| crystal | symmetry | system | functional | enthalpy of solution from the pure element [eV] |
|---|---|---|---|---|
| body-centered cubic nickel | - | dilute-limit Bi incorporation | ML-r2SCAN | 1.87 |
| cubic molybdenum | Im3̄m | dilute-limit Nb incorporation | ML-r2SCAN | -0.48 |